Estimates from a network trained on simulations for real and hypothetical materials.

When a Si-on-N antisite (Si_N) in CaSi7N10 (space group Pc, No. 7) is calculated with ML-r²SCAN with HSE06 band edges (remark: further charges may be stable), the (−/0) thermodynamic transition level above the valence band edge is 3.00 eV. When As on Te's site in ZnIn4As4Te (space group R3m) is calculated with ML-HSE06 (remark: further charges may be stable), the (−/0) thermodynamic transition level above the valence band edge is 0.02 eV. When a Cu-for-Ag substitution (Cu_Ag) in AgZr2F11 (space group Ibam, No. 72) is calculated with ML-r²SCAN with HSE06 band edges (remark: further charges may be stable), the (−/0) thermodynamic transition level above the valence band edge is 2.83 eV. We ran ML-DD-RSH-CAM on a Mg-for-Lu substitution (Mg_Lu) in TlLuTe2 (space group R-3m, No. 166) (remark: further charges may be stable) and found that its (−/0) thermodynamic transition level above the valence band edge is 0.00 eV.